Surrogate-model predictions

| Formula | Functional | Work of separation (WoS) [J m⁻²] |
|---|---|---|
| trigonal La2O2S(0001)/cubic AlP(110) | surrogate r²SCAN+rVV10 | 1.4 |